Task: estimate the ML-HSE06 on a learned potential's paths result for arsenic diffusion via vacancies in Si2BAs [I-42d] (path: the easiest).
Answer: migration barrier 2.90 eV